At the ML-r²SCAN level, Li3Pd4Sb (Im-3m) shows an absorption of a small sphere in water (400 to 700 nm) of 27 μm²/μm³.
At the ML-r2SCAN+rVV10 level, CuSeS3 (P21) shows an absorption of a small sphere in water (400 to 700 nm) of 9 μm²/μm³.
According to ML-r²SCAN, cubic Nb<sub>21</sub>Sb<sub>7</sub>MoP (Pm-3n, No. 223) has an absorption of a small sphere in water (400 to 700 nm) of 10 μm²/μm³.
At the ML-r²SCAN level, orthorhombic BaYAuSi<sub>3</sub> (barium yttrium gold silicide) (Fmmm, No. 69) shows an absorption of a small sphere in water (400 to 700 nm) of 13 μm²/μm³.
According to ML-r²SCAN, monoclinic YCoPt<sub>6</sub>Pb<sub>8</sub> intermetallic (C2/m, No. 12) has an absorption of a small sphere in water (400 to 700 nm) of 15 μm²/μm³.
According to ML-r²SCAN, NiF2Al (I4/mmm) has an absorption of a small sphere in water (400 to 700 nm) of 31 μm²/μm³.
According to ML-r²SCAN, cubic MnZn<sub>2</sub> intermetallic (Fd-3m, No. 227) has an absorption of a small sphere in water (400 to 700 nm) of 14 μm²/μm³.
At the ML-r²SCAN level, monoclinic ThZr<sub>5</sub>Ni<sub>2</sub> intermetallic (P2<sub>1</sub>/m, No. 11) shows an absorption of a small sphere in water (400 to 700 nm) of 14 μm²/μm³.
According to ML-r²SCAN, rhombohedral LaPd<sub>4</sub>CuZn<sub>2</sub> intermetallic (R-3m, No. 166) has an absorption of a small sphere in water (400 to 700 nm) of 21 μm²/μm³.
According to ML-r²SCAN, orthorhombic GdAg<sub>2</sub>Po<sub>6</sub>Ru<sub>2</sub>O (Cmmm, No. 65) has an absorption of a small sphere in water (400 to 700 nm) of 14 μm²/μm³.
At the ML-r²SCAN level, triclinic Hf<sub>9</sub>Al<sub>9</sub>In<sub>6</sub>Pt<sub>8</sub>Au<sub>4</sub> (P1, No. 1) shows an absorption of a small sphere in water (400 to 700 nm) of 11 μm²/μm³.
According to ML-r²SCAN, tetragonal Cu<sub>2</sub>As<sub>3</sub>H<sub>2</sub>Pd<sub>2</sub>Rh<sub>4</sub> (P4<sub>2</sub>/n, No. 86) has an absorption of a small sphere in water (400 to 700 nm) of 15 μm²/μm³.
At the ML-r²SCAN level, cubic ZnTi<sub>2</sub>Se<sub>4</sub> (zinc titanium selenide) (Fd-3m, No. 227) shows an absorption of a small sphere in water (400 to 700 nm) of 7.9 μm²/μm³.
According to ML-r²SCAN, orthorhombic Y<sub>2</sub>Au<sub>3</sub>Zn intermetallic (Fmmm, No. 69) has an absorption of a small sphere in water (400 to 700 nm) of 31 μm²/μm³.
According to ML-r²SCAN, hexagonal SrHg<sub>2</sub> intermetallic (P6/mmm, No. 191) has an absorption of a small sphere in water (400 to 700 nm) of 31 μm²/μm³.
According to ML-r²SCAN, triclinic LaCe<sub>2</sub>Mg<sub>12</sub>Ir<sub>3</sub>Pt<sub>6</sub> (P-1, No. 2) has an absorption of a small sphere in water (400 to 700 nm) of 18 μm²/μm³.